Machine-learning estimates, not calculations

3C-SiC, migration of the vanadium interstitial, 1+ charge state
functional: ML-estimated r2SCAN meta-GGA
migration barrier: 2.79 eV

monoclinic HfO2 in P21/c, As on O's site next to W on Hf's site
functional: surrogate HSE06 hybrid DFT
remark: shallow levels aren't counted
(3+/+) CTL above the VBM: 1.69 eV

alpha-Al2O3 in R-3c, Se on O's site next to Si on Al's site
functional: surrogate HSE06 hybrid DFT
remark: shallow levels aren't counted
(2+/+) CTL above the VBM: 1.31 eV

alpha-GaN, S–Mo complex (S(N)–Mo(Ga))
functional: ML-HSE06 hybrid DFT
Eb (positive if bound) for neutral pair from neutral constituents: 0.51 eV